Estimates for ideal, clean interfaces

We ran ML-estimated r²SCAN+rVV10 on cubic Ag (100) deposited on tetragonal LaOCl (001) (remark: this method failed a lab check: work of separation) and found that its interfacial work of separation is 0.46 J/m².
We ran ML-estimated r²SCAN+rVV10 on hexagonal MoSe2 (0001) deposited on cubic KH (100) and found that its interfacial work of separation is 0.32 J/m².
We ran ML-estimated r²SCAN+rVV10 on P63/mmc Tc(10-11) on Pnma PbBr2(001) (remark: this method failed a lab check: work of separation) and found that its interfacial work of separation is 1.07 J/m².
We ran ML-estimated r²SCAN+rVV10 on TaN-ended ε-TaN-structured TaN (11−21) covered by Al3Sc (111) (remark: this method has passed no lab check, and failed one on pairs that react) and found that its interfacial work of separation is 2.4 J/m².
When orthorhombic TlF (001) deposited on cubic Rb2O (111) is calculated with ML-estimated r²SCAN+rVV10, the interfacial work of separation is 0.5 J/m².
We ran ML-estimated r²SCAN+rVV10 on rhombohedral PtCoO2 (11-20) deposited on cubic YP (100) and found that its interfacial work of separation is 1.85 J/m².
When tetragonal Rb2HgO2 (001) deposited on trigonal AgScSe2 (0001) is calculated with ML-estimated r²SCAN+rVV10, the interfacial work of separation is 0.82 J/m².
We ran ML-estimated r²SCAN+rVV10 on cubic SmRh (111) deposited on trigonal Sc2C (0001) and found that its interfacial work of separation is 2.76 J/m².
We ran ML-estimated r²SCAN+rVV10 on cubic C (110) deposited on monoclinic GdNbO4 (010) and found that its interfacial work of separation is 1.23 J/m².
We ran ML-estimated r²SCAN+rVV10 on Fm-3m NaH(100) on P42/mnm ZnSb2O6(100) and found that its interfacial work of separation is 0.67 J/m².
We ran ML-estimated r²SCAN+rVV10 on cubic LaMg3 (111) deposited on cubic Cu (100) and found that its interfacial work of separation is 2.32 J/m².
When Fm-3m Co2FeAl(100) on I4/mmm Mn3Ga(001) is calculated with ML-estimated r²SCAN+rVV10, the interfacial work of separation is 5.18 J/m².